Machine-learning estimates, not calculations

HfO2 (Pca21), I_O-K_i complex | ML-estimated HSE06 (remark: shallow levels aren't counted) | +6/+4 thermodynamic level (from VBM) 0.26 eV
4H-SiC (P63mc), C on Si's site next to vanadium (V, which isn't a vacancy) on C's site | ML-estimated DFT-HSE06 (remark: shallow levels aren't counted) | transition level above valence band (+2/+1) 0.54 eV
β-Ga2O3, Ta_Ga-Na_i complex | ML-predicted HSE06 (remark: shallow levels aren't counted) | thermodynamic charge transition level (+3/+2) from the valence band 2.96 eV
c-BN, complex of a B vacancy and interstitial vanadium | estimated HSE06 (remark: shallow levels aren't counted) | (+2/+1) CTL above the VBM 1.54 eV
wurtzite GaN, O_N substitutional defect directly beside the Fe_i defect | ML-predicted HSE06 (remark: shallow levels aren't counted) | +2/+1 level relative to the VBM 1.93 eV
zircon, ZrSiO4, 1NN complex of Ca substituting for Zr with the Cl_O substitutional defect | surrogate HSE06 (remark: shallow levels aren't counted) | transition level above valence band (-1/-3) 6.28 eV
hexagonal La2O3 (P-3m1), C on La's site next to F on O's site | surrogate HSE06 (remark: shallow levels aren't counted) | transition level for +3/+2 relative to the VBM 0.53 eV
wurtzite AlN, Na on Al's site next to Ti on Al's site | ML-estimated HSE06 (remark: shallow levels aren't counted) | position of the 0/-1 level above the VBM 1.22 eV
bulk 2H-WSe2, Li substituting for W with Mg occupying one W site as its nearest neighbour | surrogate HSE06 (remark: shallow levels aren't counted) | (-2/-3) level measured from the valence band maximum 1.3 eV
argutite (GeO2), substitutional potassium on the germanium sublattice next to interstitial nitrogen | estimated HSE06 (remark: shallow levels aren't counted) | transition level for -2/-3 relative to the VBM 3.58 eV
zinc-blende GaAs (F-43m), nearest-neighbour pair of the C_i defect and Cu occupying one Ga site | surrogate HSE06 (remark: shallow levels aren't counted) | thermodynamic charge transition level (0/-1) from the valence band 0.78 eV
rhombohedral perovskite LaAlO3, 1NN complex of one As atom in place of a host La atom with Be at a site normally held by Al | estimated HSE06 (remark: shallow levels aren't counted) | position of the -1/-3 level above the VBM 3.98 eV